formula & space group & theory & valence spin splitting [meV] \\
\hline
NiScF$_{5}$ & P2$_{1}$2$_{1}$2$_{1}$ & ML-r2SCAN + SOC & 0.15 \\
KCuAsS$_{4}$ & P4$_{2}$/mnm & ML-r2SCAN + SOC & 0.00 \\
BaLuAgS$_{3}$ & C2/m & ML-r2SCAN + SOC & 0.00 \\
KTl$_{2}$VTe$_{4}$ & I$\bar{4}$2m & ML-r2SCAN + SOC & 21.76 \\
Sc(NH3)Br3 & P-1 & ML-r2SCAN + SOC & 0.00 \\
Ba$_{3}$Hf$_{2}$Se$_{7}$ & I4/mmm & ML-r2SCAN + SOC & 0.00 \\
BaSrLaNbO$_{6}$ & P222 & ML-r2SCAN + SOC & 0.09 \\
C$_{7}$H$_{13}$I$_{3}$BeN$_{2}$ & Cc & ML-r2SCAN + SOC & 11.35 \\
Cs$_{2}$Pd$_{3}$(V$_{2}$O$_{7}$)$_{2}$ & C2/c & ML-r2SCAN + SOC & 0.00 \\
LiBi5S8 & F-43m & ML-r2SCAN + SOC & 7.70 \\
Ca2Sn2AsP3 & C2 & ML-r2SCAN + SOC & 0.98 \\
Zn4In2Rh8I4O17 & P-1 & ML-r2SCAN + SOC & 0.00 \\
ZnGa$_{2}$TeSe$_{3}$ & P1 & ML-r2SCAN + SOC & 0.31 \\
AlF$_{3}$ & P6$_{3}$cm & ML-r2SCAN + SOC & 0.04 \\
KBiSeS & P$\bar{1}$ & ML-r2SCAN + SOC & 0.00 \\
Ba$_{3}$Sr$_{6}$Sn$_{3}$SbP & P6$_{3}$/mmc & ML-r2SCAN + SOC & 0.00 \\